Approximate values from a learned model for real and hypothetical materials:

ML-r2SCAN+rVV10 gives a stack of two CrSe monolayers (remark: this method failed a lab check) an energy per unit area required to separate the layers of 0.410 J/m2.

ML-HSE06 hybrid DFT gives the (11-20) barium platinate surface (space group P6_3mc) (from the bulk band edges) an ionization potential of 6.28 eV.

ML-r2SCAN meta-GGA gives a dilute Si solute in Pt (space group P63/mmc) a solution energy relative to the elemental solute of -1.54 eV.

ML-r2SCAN meta-GGA predicts that the (110) surface of NaAlGe2O6 (space group C2/c) has an ionization potential of 7.58 eV.